Learned estimates of DFT results for possibly hypothetical materials:

FrHgBr2F (P21/m); ML-HSE06; estimated bandgap: 3.24 eV
Li4InSbO6 (C2); ML-r2SCAN (remark: without LO-TO splitting); highest Γ-point phonon frequency: 645 1/cm